According to ML-r²SCAN with HSE06 band edges, the La2Ni3/F-terminated diamond (100) contact (remark: this method failed a lab check) has an n-type SBH of 0.36 eV.